Surrogate-model predictions

| Crystal | System | Theory | Result |
|---|---|---|---|
| cubic In2O3 | W on In's site next to W on In's site | ML-estimated HSE06 | energy lowering upon pairing, W_In(+3) + W_In(+3) + 2 e⁻ → W_In–W_In(+4) -0.97 eV |
| Si-I | first-neighbour pair formed by the O_Si substitutional defect and substitutional Ge on the Si site | ML-HSE06 | Fermi-level-dependent binding energy at the conduction band's bottom 0.41 eV |